Machine-learning estimates

At the ML-DFT-r2SCAN level, a neutral O vacancy in CaCu7O12 in Im-3, No. 204 (O-rich) shows an energy of formation of 0.6 eV.
According to ML-r2SCAN+U, a neutral O vacancy in Li4UO5 in I4/m (O-rich) has an energy of formation of 4.4 eV.
According to ML-DFT-r2SCAN, a neutral N vacancy in Y6N5 in C2/m, No. 12 (N-rich) has an energy of formation of 4.5 eV.
According to ML-DFT-r2SCAN, a neutral O vacancy in Ti4Ga2CO in P-3m1 (O-rich) has an energy of formation of 5.9 eV.
According to ML-DFT-r2SCAN, a neutral Ca vacancy in CaTe2 in P-1 (Ca-rich) has an energy of formation of 4.8 eV.
At the ML-r2SCAN+U level, a neutral Fe vacancy in Sr2Fe3O8 in P-1 (Fe-rich) shows an energy of formation of 6.0 eV.
According to ML-DFT-r2SCAN, a neutral Ba vacancy in Ba4Zr3SnO12 in I4mm, No. 107 (Ba-rich) has an energy of formation of 9.5 eV.
According to ML-DFT-r2SCAN, a neutral Mg vacancy in MgCrBO4 in Pnma, No. 62 (Mg-rich) has an energy of formation of 7.7 eV.
According to ML-DFT-r2SCAN, a neutral Li vacancy in lithium indium sulfide (LiInS2) in I-42d, No. 122 (Li-rich) has an energy of formation of 4.1 eV.
At the ML-r2SCAN+rVV10 level, a neutral S vacancy in K2Pt3SnS6 in R-3m, No. 166 (S-rich) shows an energy of formation of 2.6 eV.
At the ML-DFT-r2SCAN level, a neutral Sb vacancy in TlSbTe2 in R-3m (Sb-rich) shows an energy of formation of 0.7 eV.
At the ML-r2SCAN+rVV10 level, a neutral Cd vacancy in Mg5Cd10Se12S3 in P-1, No. 2 (Cd-rich) shows an energy of formation of 3.5 eV.